Estimated by a model fitted to DFT

With ML-predicted r²SCAN+rVV10, we obtain for Y6WO12(01-12) (R-3) on top of MnF2(100) (P42/mnm) a work of interfacial separation of 1.13 J m⁻². Calculations on F-43m ScNiBi(110) on R-3m RbSmO2(10-14) with ML-predicted r²SCAN+rVV10 yield a work of interfacial separation of 0.98 J m⁻². With ML-predicted r²SCAN+rVV10, we obtain for Nb5Te4(100) (I4/m) on top of FeRh(110) (Pm-3m) a work of interfacial separation of 1.01 J m⁻². Calculations on SrY2O4(001) (Pnma) on top of KMgF3(110) (Pm-3m) with ML-predicted r²SCAN+rVV10 yield a work of interfacial separation of 1.15 J m⁻². With ML-predicted r²SCAN+rVV10, we obtain for SiC(110) (F-43m) on top of CdTe(110) (F-43m) a work of interfacial separation of 0.94 J m⁻². Calculations on Cmcm FeAl6(100) on F-43m BN(110) with ML-predicted r²SCAN+rVV10 (remark: this method failed a lab check: work of separation) yield a work of interfacial separation of 1.52 J m⁻². With ML-predicted r²SCAN+rVV10, we obtain for PdCoO2(01-15) (R-3m) on top of BaMoO3(110) (Pm-3m) a work of interfacial separation of 1.53 J m⁻². Calculations on Ta5B6(010) (Cmmm) on top of YB6(110) (Pm-3m) with ML-predicted r²SCAN+rVV10 yield a work of interfacial separation of 3.81 J m⁻². Calculations on TmAu(111) (Pm-3m) on top of W(111) (Im-3m) with ML-predicted r²SCAN+rVV10 yield a work of interfacial separation of 3.39 J m⁻². With ML-predicted r²SCAN+rVV10, we obtain for the CuZn(110)/TaN-terminated ε-TaN-structured TaN(11−21) interface (remark: this method has passed no lab check, and failed one on pairs that react) a work of separation (WoS) of 2.47 J m⁻². Calculations on Hf5Te4(110) (I4/m) on top of MnO2(100) (P42/mnm) with ML-predicted r²SCAN+rVV10 (remark: this method failed a lab check: work of separation) yield a work of interfacial separation of 1.88 J m⁻². Calculations on BaMoO3(111) (Pm-3m) on top of ZrSi(001) (Cmcm) with ML-predicted r²SCAN+rVV10 yield a work of interfacial separation of 2.9 J m⁻². With ML-predicted r²SCAN+rVV10, we obtain for NdHg(110) (Pm-3m) on top of SiGe(110) (F-43m) (remark: this method failed a lab check: work of separation) a work of interfacial separation of 2.41 J m⁻². Calculations on Pd(100) (Fm-3m) on top of ZrB2(11-20) (P6/mmm) with ML-predicted r²SCAN+rVV10 yield a work of interfacial separation of 4.54 J m⁻². Calculations on Fd-3m LuIr2(100) on Fm-3m ScS(100) with ML-predicted r²SCAN+rVV10 yield a work of interfacial separation of 2.51 J m⁻². With ML-predicted r²SCAN+rVV10, we obtain for YSb(100) (Fm-3m) on top of Zn2SnO4(001) (Imma) [spinel (100)] (remark: this method failed a lab check: work of separation) a work of interfacial separation of 1.49 J m⁻².